Surrogate-model predictions

We ran ML-predicted r2SCAN+rVV10 on P63/mmc Ti2AlN(0001) on Pnma IrGe(011) and found that its work of separation is 4.37 J/m^2.
When P213 CoSi(100) on Pa-3 RuTe2(100) is calculated with ML-predicted r2SCAN+rVV10 (remark: this method failed a lab check: work of separation), the work of separation is 2 J/m^2.
We ran ML-predicted r2SCAN+rVV10 on orthorhombic Ag₃Sn(001) on a hexagonal LiO(101̄2) substrate (remark: this method failed a lab check: work of separation) and found that its work of separation is 1.14 J/m^2.
When rhombohedral Ba₃Nb₂O₈(0001) on a cubic LaP(100) substrate is calculated with ML-predicted r2SCAN+rVV10, the work of separation is 0.42 J/m^2.
When P63/mmc Co(10-11) on Fm-3m Ir(111) is calculated with ML-predicted r2SCAN+rVV10, the work of separation is 4.91 J/m^2.
We ran ML-predicted r2SCAN+rVV10 on 4H-CdBr₂(0001) [4H polytype] on a hexagonal K₃Sb(0001) substrate and found that its work of separation is 0.3 J/m^2.
We ran ML-predicted r2SCAN+rVV10 on C15 PrPt₂(100) on a rhombohedral Ba₂NF(101̄4) substrate (remark: this method failed a lab check: work of separation) and found that its work of separation is 1.78 J/m^2.
When rhombohedral NaScO₂(0001) on a tetragonal SrWO₄(101) substrate is calculated with ML-predicted r2SCAN+rVV10, the work of separation is 1.14 J/m^2.